KNaMo₃O₁₀ (potassium sodium molybdenum oxide) (Pnma) was studied in ML-r2SCAN+U, where its E_f equals -2.08 eV/atom.

Within ML-r2SCAN+rVV10 with HSE06 band edges, the Al₄C₃(0001)/MnPS₃(001) interface is found to have a valence band offset E_v(Al₄C₃) − E_v(MnPS₃) of 2.07 eV.

A dilute solid solution of tin in body-centered tetragonal indium metal was studied in ML-r2SCAN, where its dissolution energy from the elemental solute equals 0.41 eV.

Within ML-PBEsol + SOC, Pd5HgSb (P4/mmm) is found to have a bulk resistivity at room temperature of 8.2 μΩ-cm.

Within ML-r2SCAN+rVV10, the (001) surface of Mn3Sn3HgPtO6 (P-42m) is found to have a WF of 4.57 eV.

Within ML-r2SCAN, AlCu₂InSe₂Te₂ (C2) is found to have a bulk modulus B_0 of 59 GPa.

Within ML-r2SCAN+rVV10, Ba₂₂O₃₉Rb₂Si₈ (P4/m) is found to have a shear elastic modulus of 37.6 GPa.

Within ML-r2SCAN+rVV10, BaMgF₄(010) on a NbFeSb(100) substrate (remark: this method failed a lab check) is found to have a work per unit area to separate the interface into two free surfaces of 0.74 J/m².

Within ML-r2SCAN, the (100) facet of Bi₂NaO₁₀TaTe₂ (P-1) is found to have an E_vac − E_VBM of 5.66 eV.

BaIr₂SnSb (barium iridium tin antimonide) (P4/nmm) was studied in ML-r2SCAN, where its predicted E_gap equals 0.00 eV.

Within ML-r2SCAN, TaMoW intermetallic (I4mm) is found to have a plasma energy of 6.66 eV.

AgAlS₄TeZn₃ (P1) was studied in ML-r2SCAN+rVV10, where its hole effective mass m_h* equals 1.13 m₀.